# Values estimated by a neural network for possibly hypothetical materials (not simulated directly)

Nb$_3$Sn$_4$GeBi$_3$P$_2$ in P$\bar{3}$ | ML-DFT (r2SCAN) | 633 nm reflectance: 57 %
SrClH$_2$ in C2/m | ML-r2SCAN+SOC | coefficient α of the SOC-induced valence-band spin splitting: 0.000 eV Å
CdTe$_2$O$_2$N$_2$H$_6$I$_2$ in P$\bar{1}$ | ML-r2SCAN+rVV10 shifted to the HSE06 gap | estimated absorption threshold measured from the band-gap energy: 0.16 eV
TaCrO$_4$ in Cc, point defect Mn$_{Ta}$ | ML-r2SCAN, against HSE06's band edges | ionisation energy of the defect's deepest level with respect to the closer band edge: 1.4 eV
Cs$_2$VCuW$_2$SeO$_{11}$ in Pc | ML-r2SCAN+rVV10 | phonon free energy F$_{ph}$(298 K): 20 meV per atom
RbScTe$_2$ in I4/mcm | ML-r2SCAN shifted to the HSE06 gap | Abbe no.: 6
AgCd2BS4 in Pmn21, at 300 K | ML-DFT (r2SCAN) | κ$_{ph}$: 1.6 W/m-K
PaPO$_4$ in P2$_1$/c | ML-DFT (r2SCAN) | phonon free energy F$_{ph}$(100 K): 80 meV per atom
CsAuBr3Cl in P-1 | ML-r2SCAN+rVV10 | phonon free energy F$_{ph}$(600 K): -251 meV per atom
CuRu$_2$O$_6$ in P4$_2$/mnm | ML-DFT (r2SCAN) | zero-point vibrational energy: 70 meV per atom
TlGeBr$_2$F in Cm | ML-r2SCAN+SOC | valence-band spin splitting: 3.1 meV
ZrPdMo in P$\bar{6}$2m | ML-r2SCAN+rVV10 | energy advantage of parallel spin alignment over the best alternative arrangement: 0 meV per magnetic atom
Y$_2$FeCrO$_6$(10$\bar{2}$) surface in P2$_1$/c | ML-r2SCAN+U | occupied surface-state energy relative to the VBM: 0.24 eV
Y6IrCl10 in P-1 | ML-r2SCAN+rVV10 | band-gap shift per unit pressure: -38 meV/GPa
Pd8Ge2As in C2/m | ML-DFT (r2SCAN) | unscreened intraband plasma energy: 4.4 eV
indium(III) fluoride in Pnma | ML-DFT (r2SCAN) | bulk modulus: 18 GPa